A (100) slab of Sr2TiPtO6 [#12] was studied in ML-r2SCAN+U, where its γ_surf equals 1.49 J m-2.
Within ML-r²SCAN, a (210) slab of BiTe [#225] is found to have a γ_surf of 0.19 J m-2.
The (110) surface of Ca3Pd2Al2 [Pbcm] was studied in ML-r²SCAN, where its γ_surf equals 0.93 J m-2.
Within ML-r²SCAN, a (20-21) slab of K4ZnGa2 [#187] is found to have a γ_surf of 0.20 J m-2.